These calculated values have been blurred a little, so none is exact.

According to approximate r2SCAN+rVV10 with HSE06 band edges, the ΦBn for Im-3m Li(110) on P31c Si3N4(10-10) (remark: this method failed a lab check: a barrier's change between two metals on one substrate) equals 2.76 eV.
We consider interstitial Na diffusion in rhombohedral YOF (q=+1), for which the approximate r²SCAN three-dimensional diffusion barrier (upper limit) is 3.42 eV.
Turning to a complex of substitutional Bi and a Ge vacancy in diamond-cubic Ge (Fd-3m), the approximate HSE binding energy (neutral pair from neutral constituents, energy released on pairing) amounts to about 1.55 eV.
If you need the rigid work of separation for monolayer SnSe on Cu(111), approximate r2SCAN+rVV10 gives 1.2 J m-2.
If you need the binding energy (EF at the VBM, energy released on pairing) for a complex of substitutional Au and substitutional Se in diamond cubic Si, approximate HSE gives 1.26 eV.
In this work, the E(Ge site, 2nd atomic layer of Ge) − E(main interface site) for the Si0.5Ge0.5/Ge(001) heterojunction with an interfacial Ge or Si atom replaced by Tl (1.55×10¹⁴ cm⁻²) (remark: the alloy is an ordered stand-in) at the approximate HSE level is about 0.00 eV.
With approximate r2SCAN+rVV10 with HSE06 band edges, the Ev(CuNbO3) - Ev(CdS) for a film of CuNbO3(110) on hexagonal CdS(10-10) is 0.12 eV.
